Within ML-DFT (r2SCAN), Y5Ir4Al (P4/mmm) is found to have a reflectivity (450 nm) of 40.0 %.
Within ML-DFT (r2SCAN), Ba2PdCu3Ge4 (P-4m2) is found to have a reflectivity (450 nm) of 35.7 %.
Co3PdTe8 (C2/m) was studied in ML-r2SCAN+rVV10, where its reflectivity (450 nm) equals 54.6 %.
CaZr4Zn3Pd4 (Cmmm) was studied in ML-DFT (r2SCAN), where its reflectivity (450 nm) equals 51.3 %.
Within ML-DFT (r2SCAN), BaIrAu (P4/mmm) is found to have a reflectivity (450 nm) of 42.5 %.
Within ML-DFT (r2SCAN), Ge4Ag3Au2 (C2/m) is found to have a reflectivity (450 nm) of 62.6 %.
LaMg2Rh2 (I4/mmm) was studied in ML-DFT (r2SCAN), where its reflectivity (450 nm) equals 56.6 %.
BaAuSn4 (Cmcm) was studied in ML-DFT (r2SCAN), where its reflectivity (450 nm) equals 64.0 %.
Within ML-DFT (r2SCAN), Sc5Ge3C (P63/mcm) is found to have a reflectivity (450 nm) of 47.3 %.
Within ML-DFT (r2SCAN), Ca2Zn3Bi4Mn (P-4m2) is found to have a reflectivity (450 nm) of 55.4 %.
Within ML-DFT (r2SCAN), Ta3NbNi2 (R-3) is found to have a reflectivity (450 nm) of 55.8 %.
S3AgZn4 (P4/mmm) was studied in ML-DFT (r2SCAN), where its reflectivity (450 nm) equals 22.4 %.
Within ML-r2SCAN+rVV10, C3Zn (P63/mcm) is found to have a reflectivity (450 nm) of 24.4 %.
BeNp2AuN (P4/mmm) was studied in ML-DFT (r2SCAN), where its reflectivity (450 nm) equals 44.6 %.
La6Mg2Zn3Te3Au2 (P4/mmm) was studied in ML-DFT (r2SCAN), where its reflectivity (450 nm) equals 41.2 %.
MoPIr3Ru (P-3m1) was studied in ML-DFT (r2SCAN), where its reflectivity (450 nm) equals 63.4 %.
ScPdZn (I41md) was studied in ML-DFT (r2SCAN), where its reflectivity (450 nm) equals 43.5 %.
HfCrSn2 (I4/mmm) was studied in ML-DFT (r2SCAN), where its reflectivity (450 nm) equals 53.8 %.
Sc4Pd5Ni (P4/mmm) was studied in ML-DFT (r2SCAN), where its reflectivity (450 nm) equals 35.2 %.
Within ML-DFT (r2SCAN), LaMgIn (I4mm) is found to have a reflectivity (450 nm) of 57.9 %.
Within ML-DFT (r2SCAN), CaDy3Al3Si7Pt6 (Amm2) is found to have a reflectivity (450 nm) of 45.1 %.
Within ML-DFT (r2SCAN), Y2RhAu3Al4 (P-4m2) is found to have a reflectivity (450 nm) of 43.4 %.
Within ML-DFT (r2SCAN), YNi3B (Imma) is found to have a reflectivity (450 nm) of 53.9 %.
Sr2ZrPt4In3 (P-4m2) was studied in ML-DFT (r2SCAN), where its reflectivity (450 nm) equals 45.4 %.
Within ML-DFT (r2SCAN), LaAu2Ir4Ge (P4/nmm) is found to have a reflectivity (450 nm) of 52.3 %.
Within ML-DFT (r2SCAN), Pt5Sb3 (P4/mmm) is found to have a reflectivity (450 nm) of 56.0 %.
Zr3AgSn2 (P4/mmm) was studied in ML-DFT (r2SCAN), where its reflectivity (450 nm) equals 44.3 %.
Within ML-DFT (r2SCAN), SrPCuIn5 (Imm2) is found to have a reflectivity (450 nm) of 62.2 %.
BaRhPdSn2 (I-4m2) was studied in ML-DFT (r2SCAN), where its reflectivity (450 nm) equals 39.8 %.
Within ML-DFT (r2SCAN), MgHf2Zn2 (P4/mbm) is found to have a reflectivity (450 nm) of 52.7 %.
Sr2Ni3Ge5 (Ibam) was studied in ML-DFT (r2SCAN), where its reflectivity (450 nm) equals 41.3 %.
Cu4RuAl3 (P4/mmm) was studied in ML-DFT (r2SCAN), where its reflectivity (450 nm) equals 48.8 %.